Surrogate-model predictions

ML-predicted r2SCAN predicts that Co(Si) diffusing via V(Si) carrying total charge 0 in SiC (4H) has a migration energy of 3.99 eV.
ML-predicted HSE06 gives interstitial In atoms, q = +3 in HfO2 (polar orthorhombic) a kinetic barrier to long-range diffusion of 2.19 eV.
ML-HSE06 predicts that Cl on O's site next to S on O's site in rutile TiO2 (P42/mnm) has a binding energy at E_F = the host's own trapped hole's level of -1.27 eV.
ML-predicted HSE06 predicts that a complex of substitutional arsenic on the antimony sublattice and interstitial nickel in zinc-blende GaSb has a pair binding energy (As_Sb(0) + Ni_i(0) → As_Sb–Ni_i(0)) of 0.12 eV.
ML-HSE06 gives the interstitial Br atom in charge state +1 in hexagonal La2O3 a rate-limiting migration barrier of 1.06 eV.
estimated HSE06 gives the first-neighbour pair formed by Ga substituting for Ca and an interstitial Ca atom in CaF2 (Fm-3m) (remark: shallow levels aren't counted) a location of ε(-1/-3) above the valence band edge of 9.27 eV.
surrogate HSE06 gives Zn replacing a Si atom paired with a Na atom at an interstitial site in low quartz (SiO2) (remark: shallow levels aren't counted) a thermodynamic charge transition level (0/-1) from the valence band of 1.74 eV.
ML-r2SCAN gives He_int [0] in ZrO2 (tetragonal) a migration barrier of 1.26 eV.
surrogate r2SCAN gives W interstitial [+3] in garnet Y3Al5O12 an activation energy for migration of 1.5 eV.
estimated HSE06 predicts that the first-neighbour pair formed by Na substituting for Ga and the Na interstitial in wurtzite GaN (remark: shallow levels aren't counted) has a transition level above valence band (+1/0) of 0.21 eV.
estimated HSE06 predicts that Nb on Mo's site next to interstitial Co in bulk 2H-MoS2 has a binding energy when E_F lies at the conduction band's bottom of 0.28 eV.
ML-HSE06 predicts that interstitial H beside Na substituting for Hf in HfZrO4 (Pc) (an ordered alloy) has a complex binding energy with E_F at mid-gap of 1.05 eV.